Within ML-r²SCAN, intermetallic Pt4CuZn5 (P4/mmm) is found to have an absorption cross section per particle volume (C_abs/V) for a small sphere immersed in water, 400 to 700 nm of 22.2 μm²/μm³.
intermetallic La10Mo3Ru2Pt45 (P4/mmm) was studied in ML-r²SCAN, where its absorption cross section per particle volume (C_abs/V) for a small sphere immersed in water, 400 to 700 nm equals 11.2 μm²/μm³.
Within ML-r²SCAN, ZrRhGe (Pnma) is found to have an absorption cross section per particle volume (C_abs/V) for a small sphere immersed in water, 400 to 700 nm of 12.6 μm²/μm³.
Within ML-r²SCAN, intermetallic Ta2RuPt (Pmc21) is found to have an absorption cross section per particle volume (C_abs/V) for a small sphere immersed in water, 400 to 700 nm of 9.4 μm²/μm³.
Within ML-r²SCAN, intermetallic FeMnNiRh (F-43m) is found to have an absorption cross section per particle volume (C_abs/V) for a small sphere immersed in water, 400 to 700 nm of 12.6 μm²/μm³.
intermetallic V2Mo (C2/m) was studied in ML-r²SCAN, where its absorption cross section per particle volume (C_abs/V) for a small sphere immersed in water, 400 to 700 nm equals 10.1 μm²/μm³.
intermetallic SrLaAl6 (Pmm2) was studied in ML-r²SCAN, where its absorption cross section per particle volume (C_abs/V) for a small sphere immersed in water, 400 to 700 nm equals 12.2 μm²/μm³.
La3Mg2Ni4 (C2/m) was studied in ML-r²SCAN, where its absorption cross section per particle volume (C_abs/V) for a small sphere immersed in water, 400 to 700 nm equals 16.5 μm²/μm³.
intermetallic La6AuZn5 (Immm) was studied in ML-r²SCAN, where its absorption cross section per particle volume (C_abs/V) for a small sphere immersed in water, 400 to 700 nm equals 20.4 μm²/μm³.
intermetallic Pd2Pt3Na (P4/mmm) was studied in ML-r²SCAN, where its absorption cross section per particle volume (C_abs/V) for a small sphere immersed in water, 400 to 700 nm equals 15.4 μm²/μm³.
the magnesium iron telluride MgFe2Te4 (Immm) was studied in ML-r²SCAN, where its absorption cross section per particle volume (C_abs/V) for a small sphere immersed in water, 400 to 700 nm equals 16.2 μm²/μm³.
the scandium platinum iridium germanide Sc2Pt2IrGe3 (Pm) was studied in ML-r²SCAN, where its absorption cross section per particle volume (C_abs/V) for a small sphere immersed in water, 400 to 700 nm equals 11.3 μm²/μm³.
intermetallic ZnPt2 (Fd-3m) was studied in ML-r²SCAN, where its absorption cross section per particle volume (C_abs/V) for a small sphere immersed in water, 400 to 700 nm equals 14.3 μm²/μm³.
Within ML-r²SCAN, Al3 Ca2 Sb1 Zn4 (P-4m2) is found to have an absorption cross section per particle volume (C_abs/V) for a small sphere immersed in water, 400 to 700 nm of 11.1 μm²/μm³.
B2 H2 La1 (P3m1) was studied in ML-r²SCAN, where its absorption cross section per particle volume (C_abs/V) for a small sphere immersed in water, 400 to 700 nm equals 17.7 μm²/μm³.
the yttrium platinum silicide Y5Pt3Si (P-42m) was studied in ML-r²SCAN, where its absorption cross section per particle volume (C_abs/V) for a small sphere immersed in water, 400 to 700 nm equals 21.2 μm²/μm³.
intermetallic CaLa2Sc3Ru12 (F-43m) was studied in ML-r²SCAN, where its absorption cross section per particle volume (C_abs/V) for a small sphere immersed in water, 400 to 700 nm equals 11.5 μm²/μm³.
Within ML-r2SCAN+U, Co4PdRh11O24 (Cmmm) is found to have an absorption cross section per particle volume (C_abs/V) for a small sphere immersed in water, 400 to 700 nm of 7.87 μm²/μm³.
the strontium copper gallium silicide Sr2Cu4Ga3Si (P-4m2) was studied in ML-r²SCAN, where its absorption cross section per particle volume (C_abs/V) for a small sphere immersed in water, 400 to 700 nm equals 28.5 μm²/μm³.
intermetallic MoCr2Ga (P4/mmm) was studied in ML-r²SCAN, where its absorption cross section per particle volume (C_abs/V) for a small sphere immersed in water, 400 to 700 nm equals 8.09 μm²/μm³.
intermetallic Mo3Zn (Fm-3m) was studied in ML-r²SCAN, where its absorption cross section per particle volume (C_abs/V) for a small sphere immersed in water, 400 to 700 nm equals 8.36 μm²/μm³.
Within ML-r²SCAN, intermetallic La2NiMn3Sn2 (Pmm2) is found to have an absorption cross section per particle volume (C_abs/V) for a small sphere immersed in water, 400 to 700 nm of 16.3 μm²/μm³.
intermetallic Sr3Zn4 (Cmcm) was studied in ML-r²SCAN, where its absorption cross section per particle volume (C_abs/V) for a small sphere immersed in water, 400 to 700 nm equals 31.3 μm²/μm³.
Within ML-r²SCAN, intermetallic Ca2AuAl (P21/m) is found to have an absorption cross section per particle volume (C_abs/V) for a small sphere immersed in water, 400 to 700 nm of 43.0 μm²/μm³.
B2 Hf4 Nb4 Rh1 Ru1 (P4/mcc) was studied in ML-r²SCAN, where its absorption cross section per particle volume (C_abs/V) for a small sphere immersed in water, 400 to 700 nm equals 12.8 μm²/μm³.
Within ML-r²SCAN, the barium calcium platinum arsenide BaCaPt2As2 (P-3m1) is found to have an absorption cross section per particle volume (C_abs/V) for a small sphere immersed in water, 400 to 700 nm of 29.8 μm²/μm³.
Within ML-r²SCAN, intermetallic SrCaZrPd2 (P-4m2) is found to have an absorption cross section per particle volume (C_abs/V) for a small sphere immersed in water, 400 to 700 nm of 24.5 μm²/μm³.
Within ML-r²SCAN, the silver germanide Ag4Ge (I4/m) is found to have an absorption cross section per particle volume (C_abs/V) for a small sphere immersed in water, 400 to 700 nm of 16.6 μm²/μm³.
Au10 Cu4 In7 La1 Sr6 (Aea2) was studied in ML-r²SCAN, where its absorption cross section per particle volume (C_abs/V) for a small sphere immersed in water, 400 to 700 nm equals 24.6 μm²/μm³.
Within ML-r2SCAN+rVV10, Sb1 Sn1 Th1 (P4/nmm) is found to have an absorption cross section per particle volume (C_abs/V) for a small sphere immersed in water, 400 to 700 nm of 12.3 μm²/μm³.
GdPt (Pnma) was studied in ML-r²SCAN, where its absorption cross section per particle volume (C_abs/V) for a small sphere immersed in water, 400 to 700 nm equals 14.8 μm²/μm³.
intermetallic Pd5Ir4Zn (P4/mmm) was studied in ML-r²SCAN, where its absorption cross section per particle volume (C_abs/V) for a small sphere immersed in water, 400 to 700 nm equals 10.6 μm²/μm³.